At the ML-r²SCAN level, NdZn11Cr2GeRh5 in P21/m shows an energy of cohesion of 3.31 eV per atom.
At the ML-r²SCAN level, Mn2CoCu3Pd3Pt6 in Cmm2 shows an energy of cohesion of 4.92 eV per atom.
At the ML-r²SCAN level, Ga2IrCu in P4/mmm shows an energy of cohesion of 4.38 eV per atom.
According to ML-r²SCAN, Mg5Co4Cu in P4/mmm has an energy of cohesion of 3.02 eV per atom.
At the ML-r²SCAN level, In4Ge2Te2IrRh2 in R-3 shows an energy of cohesion of 3.99 eV per atom.
At the ML-r²SCAN level, KY4B5 in Cmcm shows an energy of cohesion of 5.17 eV per atom.
According to ML-r²SCAN, YPd7P2 in I4/mmm has an energy of cohesion of 4.66 eV per atom.
At the ML-r²SCAN level, MgPdZn3 in Cmcm shows an energy of cohesion of 2.37 eV per atom.